Crystal  Space group  Case  Functional  Remark  Result
tetragonal AuPt4Sc5  P4/mmm  -  ML-r2SCAN  -  imaginary part of the dielectric constant at a wavelength of 633 nm 5.8
monoclinic C6H5V3O3  P21/c  -  ML-r2SCAN + spin-orbit coupling  -  valence-band spin-splitting energy 0.00 meV
cubic Fe4MgTb  F-43m  -  ML-r2SCAN  -  electronic density of states at the Fermi level N(EF) 0.77 per eV per atom
tetragonal Fe4PdPt15  P4/mmm  -  ML-r2SCAN  -  imaginary part of the interband dielectric function at 5 eV 5.32
trigonal Cu4Ni3O9Zn2  P31m  -  ML-r2SCAN+U+rVV10  -  me* in the ab plane 1.16 m₀
orthorhombic Al2NiY  Cmcm  -  ML-r2SCAN  -  imaginary part of the interband dielectric function at 0.5 eV 29.9
tetragonal AuCaGe2Pd  I-4m2  -  ML-r2SCAN  -  −ε′/ε″ (633 nm) 0.29
triclinic Ba2MgO8V2  P1  -  ML-r2SCAN  -  splitting between the lowest and second-lowest conduction bands 0.04 eV
tetragonal Ga10Pt5Sc3Y2  P4/mmm  -  ML-r2SCAN  -  imaginary part of the interband dielectric function at 0.75 eV 39.2
tetragonal Ba2Pd  I4/mmm  -  ML-r2SCAN  -  solar absorptance αs (opaque) 50.9 %
hexagonal AsGeN2Ti4  P-6m2  -  ML-r2SCAN  -  daylight transmission at 10 nm thickness 22.1 %
Si7SnTe8Se7O  P21/c  at 300 K  ML-r2SCAN+rVV10  -  heat-capacity-weighted phonon–phonon linewidth in per cent of frequency 2.53
Cu2InGaS4  I-4  at 300 K  ML-r2SCAN  -  lattice thermal conductivity κl in the c direction 7.9 W/mK
monoclinic Ca4Fe3LiO10  P21/c  -  ML-r2SCAN+U  -  FM stabilisation energy against the most favourable competing order -19 meV per magnetic atom
monoclinic CaNa6Np2S12Sc4Te  C2  -  ML-r2SCAN+rVV10 shifted to the HSE06 gap  -  refractive index at 589 nm 2.61
triclinic C14F18N2Sr2  P1  -  ML-HSE06  -  predicted minimum vertical gap between the valence and conduction bands 5.23 eV
Zn0.25Cd0.5625Mg0.1875Se/AlAs0.9375Sb0.0625 on InP(110)  -  -  ML-HSE06 + spin-orbit coupling  -  predicted Eg(Zn0.25Cd0.5625Mg0.1875Se) 1.87 eV
rhombohedral GaPd4SnTi2  R-3m  -  ML-r2SCAN  -  ħω of the lowest plasmon 13.3 eV
orthorhombic Mg2O5Sc2  Ima2  -  ML-DD-r2SCANH with spin-orbit coupling  -  bandgap difference (lowest direct − fundamental, DD-r2SCANH) 0.019 eV
monoclinic As2Ho13  C2/m  -  ML-r2SCAN+rVV10  -  ρ_calc 8.89 g/cc
tetragonal Gd2O5SrTe  P4/mbm  -  ML-r2SCAN shifted to the HSE06 gap  -  optical birefringence (λ → ∞) 0.144
orthorhombic SiYZn  Imma  -  ML-r2SCAN  probably metallic, and in good metals electrons carry most of the heat  glass limit of κ_lat 1.01 W/mK
Gd4SiO8  Pnma  -  ML-r2SCAN  -  phonon free energy Fph(298 K) 35 meV atom⁻¹
orthorhombic F2Mg2O3S  Pnma  -  ML-r2SCAN shifted to the HSE06 gap  -  Abbe value 65
monoclinic Ca5La6Pt9RhSb4  Cm  -  ML-r2SCAN  -  cohesive energy per atom 5.23 eV/atom
orthorhombic BrSSc  Pmmn  -  ML-r2SCAN+rVV10  -  mh* (∥ c) 4.2 m₀
Ir(111)–SrO-terminated cubic perovskite-type SrTiO3(001) interface  -  -  ML-r2SCAN+rVV10  -  interface spacing 2.51 angstrom
Li4Ca3Sn4  Immm  -  ML-r2SCAN+rVV10  -  C33 83 GPa
triclinic As2Se3  P-1  As_Se  ML-r2SCAN+rVV10 with HSE06 band edges  further charges may be stable  E_CBM - E(1+/0) 1.36 eV
tetragonal La4Te3Zn  I4/mmm  -  ML-r2SCAN+rVV10  -  bulk modulus of elasticity 57 GPa
monoclinic K2Se5Sn2  C2/c  -  ML-r2SCAN+rVV10 shifted to the HSE06 gap  -  photovoltaic efficiency limit of a 0.5 μm film from direct optical transitions 21.6 %
monoclinic F5IrSn  C2/m  -  ML-r2SCAN+U+rVV10  -  FM stabilisation energy against the most favourable competing order -2 meV per magnetic atom